# Predictions of a model fitted to DFT (not first-principles results)

| compound | space group | case | functional | remark | (1+/0) level relative to the valence band maximum [eV] |
|---|---|---|---|---|---|
| arsenic(V) oxide (As$_2$O$_5$) | Pca2$_1$ | fluorine on the oxygen site | ML-r2SCAN+rVV10 with HSE06 band edges | further charges may be stable | 3.31 |
| Cu$_3$NbSe$_2$S$_2$ | Cmm2 | vanadium on the copper site | ML-HSE06 | further charges may be stable | 1.02 |
| Mg$_4$BeSe$_5$ | I-4 | interstitial hydrogen | ML-r2SCAN+rVV10 with HSE06 band edges | further charges may be stable | 1.84 |
| CuVO3 | R-3 | Cl on O's site | ML-HSE06 | further charges may be stable | 0.56 |
| Si3N4 | Fd-3m | Si vacancy | ML-HSE06 | further charges may be stable | 1.33 |
| Ca3SnS | Pm-3m | Br on S's site | ML-HSE06 | further charges may be stable | 0.30 |
| InGaO$_3$ | P6$_3$/mmc | silicon on the gallium site | ML-r2SCAN with HSE06 band edges | further charges may be stable | 3.25 |
| ScTiO$_3$ | R-3 | praseodymium on the titanium site | ML-DD-RSH-CAM | further charges may be stable; 4f levels left out | 1.26 |
| BaMgO$_2$ | Cmcm | fluorine on the oxygen site | ML-r2SCAN with HSE06 band edges | further charges may be stable | 4.67 |
| RaS | Fm-3m | interstitial S | ML-r2SCAN+rVV10 with HSE06 band edges | further charges may be stable | 0.41 |
| cesium metaphosphate (CsPO$_3$) | P-1 | interstitial lithium | ML-HSE06 | further charges may be stable | 6.03 |
| zirconium fluoride (ZrF$_4$) | P2$_1$/c | interstitial hydrogen | ML-r2SCAN with HSE06 band edges | further charges may be stable | 6.37 |
| TiSnO$_4$ | I4$_1$md | rhenium on the tin site | ML-r2SCAN with HSE06 band edges | further charges may be stable | 2.73 |
| La2O(CO3)2 | P6322 | interstitial O | ML-r2SCAN with HSE06 band edges | further charges may be stable | 0.73 |
| MgCdSe$_2$ | I-42d | selenium-on-cadmium antisite defect | ML-HSE06 | further charges may be stable | 0.72 |
| Sr$_2$ZnMoO$_6$ | I4/m | palladium on the zinc site | ML-HSE06 | further charges may be stable | 2.78 |
| BaPdTeO$_6$ | P312 | nitrogen on the oxygen site | ML-r2SCAN with HSE06 band edges | further charges may be stable | 0.34 |
| strontium molybdate (SrMoO$_4$) | P4/nbm | oxygen vacancy defect | ML-r2SCAN with HSE06 band edges | further charges may be stable | 3.45 |
| GaAlP2 | R3m | P on Al's site | ML-HSE06 | further charges may be stable | 1.44 |
| MgZnO2 | R-3m | F on O's site | ML-r2SCAN with HSE06 band edges | further charges may be stable | 4.46 |
| MgHg2ZnS4 | I-42m | F on S's site | ML-HSE06 | further charges may be stable | 1.74 |
| stannic oxide (SnO$_2$) | I4$_1$/amd | interstitial hydrogen | ML-r2SCAN with HSE06 band edges | further charges may be stable | 3.24 |
| KAgSe$_4$ | P2$_1$2$_1$2$_1$ | bromine on the selenium site | ML-HSE06 | further charges may be stable | 0.67 |
| sodium selenide (Na$_2$Se) | Fm-3m | vanadium on the sodium site | ML-HSE06 | further charges may be stable | 2.72 |